# Estimates from a network trained on simulations for known or invented materials

According to ML-r²SCAN, a (110) slab of Ti3CrC2As2 in #59 has a surface energy of 1.47 J/m2.
According to ML-r²SCAN, a (101) slab of Sc6Ir5 in #71 has a surface energy of 1.85 J/m2.
According to ML-r²SCAN, a (100) slab of HgSc2O4 in #227 has a surface energy of 1.08 J/m2.
According to ML-r²SCAN, the (023) surface of Ga2MnO5 in Cmcm has a surface energy of 1.07 J/m2.
According to ML-r²SCAN, a (111) slab of BaGdAlTiO6 in #7 has a surface energy of 1.21 J/m2.
At the ML-r²SCAN+rVV10 level, a (100) slab of BaPdZrTe3 in #11 shows a surface energy of 0.56 J/m2.
At the ML-r²SCAN level, the (101) surface of TiMo3N in P4/nmm shows a surface energy of 2.95 J/m2.
According to ML-r²SCAN, a (11-1) slab of ZnAgAu16 in #1 has a surface energy of 0.88 J/m2.
At the ML-r²SCAN level, the (110) surface of La4WCo4 in P4/nmm shows a surface energy of 0.78 J/m2.
At the ML-r²SCAN+rVV10 level, the (011) surface of Cu2CdSnO2Se2 in Fmm2 shows a surface energy of 0.59 J/m2.
At the ML-r²SCAN+rVV10 level, a (0001) slab of Ca6N3HCl2 in #164 shows a surface energy of 0.67 J/m2.
According to ML-r²SCAN+rVV10, a (112) slab of Y3AlTe6 in #141 has a surface energy of 0.50 J/m2.
At the ML-r²SCAN+rVV10 level, the (111) surface of LiBaAs in Pnma shows a surface energy of 0.71 J/m2.
According to ML-r²SCAN, a (01-1) slab of Hf4ZnN2 in #1 has a surface energy of 2.03 J/m2.
At the ML-r²SCAN level, a (001) slab of FeMo2As2P2 in #6 shows a surface energy of 1.49 J/m2.
According to ML-r²SCAN, a (01-12) slab of CaLa2SiO6 in #146 has a surface energy of 0.94 J/m2.
At the ML-r²SCAN+rVV10 level, a (01-15) slab of ordered TiTe1.5Se0.5 in #164 shows a surface energy of 0.33 J/m2.
At the ML-PBEsol level, the (211) surface of Pd3As in I-43d shows a surface energy of 1.32 J/m2.
At the ML-r²SCAN level, a (102) slab of InThCu4 in #129 shows a surface energy of 1.38 J/m2.
According to ML-r²SCAN, a (010) slab of Mg2Rh3Si3 in #72 has a surface energy of 1.34 J/m2.
At the ML-r²SCAN level, a (120) slab of Sc2Ta3C4 in #87 shows a surface energy of 2.13 J/m2.
According to ML-r²SCAN, a (22-1) slab of MnNiGe2O6 in #15 has a surface energy of 1.00 J/m2.
According to ML-r²SCAN, the (11-20) surface of Ca3Ga4Si6 in R-3m has a surface energy of 0.87 J/m2.
According to ML-r²SCAN, a (100) slab of Cu8Ga in #139 has a surface energy of 1.66 J/m2.